Surrogate-model predictions for possibly hypothetical materials

When Zr6Sb2N (Amm2) is calculated with ML-DFT-PBEsol, the shear modulus G is 54 GPa.
We ran ML-r2SCAN+rVV10 on Na₃ScSb₂Se₆ (C2/m, No. 12) and found that its shear modulus G is 28 GPa.
We ran ML-DFT-r2SCAN on Cr₂CuNiIr₂Au₂ (P-3m1, No. 164) and found that its shear modulus G is 65 GPa.
We ran ML-DFT-r2SCAN on Y₄Ag₂ZnAl (R-3m, No. 166) and found that its shear modulus G is 32 GPa.
When Ti2Ir3V (P-3m1) is calculated with ML-DFT-r2SCAN, the shear modulus G is 99 GPa.
When Y₃CoReO₆S₃ (P-1, No. 2) is calculated with ML-DFT-r2SCAN, the shear modulus G is 52 GPa.
We ran ML-DFT-PBEsol on LaTiCu4Te7 (P4mm) and found that its shear modulus G is 16 GPa.
When ScMgCd₁₄ (I4₁/amd, No. 141) is calculated with ML-DFT-r2SCAN, the shear modulus G is 20 GPa.
When Nd₂Mg₅Sn₄ (Fm-3m, No. 225) is calculated with ML-DFT-r2SCAN, the shear modulus G is 31 GPa.
We ran ML-DFT-r2SCAN on NbGaGe (Cmcm) and found that its shear modulus G is 98 GPa.
When MgZr₂CdIr₂W (Fdd2, No. 43) is calculated with ML-DFT-r2SCAN, the shear modulus G is 63 GPa.
When Ta₂RuSiSb₂ (P-4m2, No. 115) is calculated with ML-DFT-r2SCAN, the shear modulus G is 72 GPa.